Neural-network predictions for real and hypothetical materials

With ML-r2SCAN+rVV10, we obtain for amorphous Sb0.36P0.28Se0.36 (remark: a learned potential made the glass) a volumetric mass density of 4.84 g/cc.

With ML-r2SCAN+rVV10, we obtain for amorphous In0.57Sn0.3Ga0.13O1.65 (remark: a learned potential made the glass) a volumetric mass density of 6.63 g/cc.